Rough figures, taken from calculations and perturbed at random

GaN, substitutional Al impurity at the Ga site adjacent to a substitutional F impurity at the N site by approximate HSE → binding energy (neutral pair from neutral constituents, positive = bound) 0.25 eV
4H-SiC in P63mc, P on C's site next to a vacancy of Si by approximate HSE (remark: P_C–v_Si can rearrange into a lower defect; v_Si can rearrange into a lower defect) → binding energy ((P$_\text{C}$–V$_\text{Si}$)$^{-2}$ from P$_\text{C}^{+1}$ + V$_\text{Si}^{-3}$, positive = bound) 3.38 eV